{"formula": "BiCoSO6", "sg": "P-31c, #163", "case": "(0001) surface plane, from the bulk band edges", "xc": "ML-HSE06", "IP [eV]": 5.54}